Within ML-r2SCAN, a crystalline Nb₃HfC₄ gate electrode on amorphous ZrO₂ (remark: a learned potential made the glass; this method failed a lab check) is found to have an EWF of 4.00 eV. the Ti₂Pd₃/O-terminated diamond(100) metal-semiconductor junction was studied in ML-r2SCAN with HSE06 band edges (remark: this method failed a lab check), where its electron Schottky barrier equals 2.81 eV. Within ML-RPBE, the (111) face of HfIr (space group P4₂/n) is found to have an E_ad of O using RPBE of -1.84 eV. Within ML-r2SCAN, amorphous Ni-B-P (32 at.% B and 26 at.% P, balance Ni) (remark: a learned potential made the glass) is found to have a mass density (ρ) of 5.64 g/cm3. amorphous Si93Mg7 oxynitride with 9% N was studied in an ML model of a learned potential, where its mass density (ρ) equals 2.33 g/cm3. Within ML-r2SCAN with HSE06 band edges, a Ba vacancy defect in BaGe₄Rh₂S₆ (space group Pbca) (in the growth that favours it most) (remark: further charges may be stable) is found to have a defect formation energy E^f for a mid-gap Fermi level of 0.78 eV. BaMgSe₃Sr (space group Pnma) was studied in ML-r2SCAN+rVV10 (remark: without LO-TO splitting), where its highest optical phonon frequency at Γ equals 324 cm⁻¹. the NbNi₃/CdZnTe₂(110) metal-semiconductor junction was studied in ML-r2SCAN, where its interfacial energy equals 1.14 J m⁻². a MgSe(100)/BAs(110) junction was studied in ML-r2SCAN+rVV10 (remark: this method failed a lab check), where its work of separation (WoS) equals 0.48 J m⁻². the PbWO₄(101)–CuAu(101) interface was studied in ML-r2SCAN+rVV10 with HSE06 band edges, where its electron Schottky barrier equals 2.18 eV. double-layer CdC₄H₂O₄(H₂O)₂ was studied in ML-r2SCAN+rVV10 (remark: this method failed a lab check), where its reversible work of separation per unit interface area equals 0.580 J m⁻². Ba diffusing interstitially in Ba₄O₁₂RuTi₃ (space group I4mm) (ion charge: 2, path: the easiest) was studied in ML-r2SCAN on a learned potential's paths, where its diffusion barrier equals 0.45 eV.